Surrogate-model predictions

| Compound | Symmetry | Case | Method | Remark | Result |
|---|---|---|---|---|---|
| rhombohedral LaAlO3 | R-3c | nearest-neighbor pair of substitutional Ta on the Al sublattice and Si substituting for Al | ML-estimated HSE06 | - | binding energy at E_F = the conduction band's bottom 0.17 eV |
| ZrO2 | P42/nmc | Co migration by the interstitial mechanism, tetragonal, charge +3 | surrogate r2SCAN | - | rate-limiting migration barrier 2.42 eV |
| alpha-Al2O3 | R-3c | nearest-neighbor pair of interstitial Li and Mg on the Al site | ML-estimated HSE06 | - | binding energy in the neutral charge state 7.96 eV |
| wurtzite GaN | P63mc | Al_Ga-Cu_i complex | ML-estimated HSE06 | shallow levels aren't counted | ε(+1/-1) referenced to the valence band edge 3.13 eV |
| 3C-SiC | - | vacancy-assisted Ni on Si sites (with V_Si) with charge +1 | ML-estimated r2SCAN | - | rate-limiting migration barrier 4.21 eV |
| orthorhombic Si2N2O | - | complex of substitutional Be on the Si site and an extra F atom between lattice sites at nearest-neighbour separation | ML-estimated HSE06 | - | binding energy of the 0 complex 2.12 eV |
| silicon | - | S at a Si site paired with a Cr_i interstitial | ML-predicted HSE06 | - | binding energy (positive if they attract) (S_Si(+1) + Cr_i(+1) → S_Si–Cr_i(+2)) 0.43 eV |
| polar orthorhombic HfO2 | - | Ta substituting for Hf immediately neighbouring Lu substituting for Hf | estimated HSE06 | - | binding energy associated with Lu_Hf(-1) + Ta_Hf(-3) → Lu_Hf–Ta_Hf(-4) -0.24 eV |
| ZB InP | - | Li on In's site next to a vacancy of P | ML-HSE06 | shallow levels aren't counted | +1/-1 thermodynamic level (from VBM) 0.77 eV |
| zinc-blende SiGe | - | C on Si's site next to interstitial N, an ordered alloy | ML-HSE06 | shallow levels aren't counted | 0/-1 charge-state transition energy above the VBM 0.62 eV |
| CuAu-I ordered InGaAs2 | P-4m2 | Cd_Ga substitutional defect adjacent to P at a site normally held by In, an ordered alloy | ML-HSE06 | - | binding energy of the complex formed via Cd_Ga(-1) + P_In(+2) → Cd_Ga–P_In(+1) 0.71 eV |
| w-AlN | - | nearest-neighbor pair of Y at an Al site and Mn substituting for Al | ML-predicted HSE06 | - | binding energy evaluated at the conduction band's bottom 0.06 eV |
| GaAs | F-43m | migration of interstitial fluorine, zinc-blende, charge +1 | surrogate r2SCAN | - | migration barrier 1.25 eV |
| cuprite Cu2O | - | one C atom in an interstitial position adjacent to a single Ti atom replacing Cu | estimated HSE06 | - | binding energy of the complex formed via Ti_Cu(+1) + C_i(0) → Ti_Cu–C_i(+1) 0.69 eV |
| beta-Si3N4 | - | Ge on Si's site next to Sn on Si's site | ML-estimated HSE06 | - | stabilization energy of the pair in Ge_Si(0) + Sn_Si(0) → Ge_Si–Sn_Si(0) -0.09 eV |
| GeO2 | P42/mnm | Mn migration by the interstitial mechanism, rutile, charge +3 | ML-r2SCAN | - | migration energy 0.92 eV |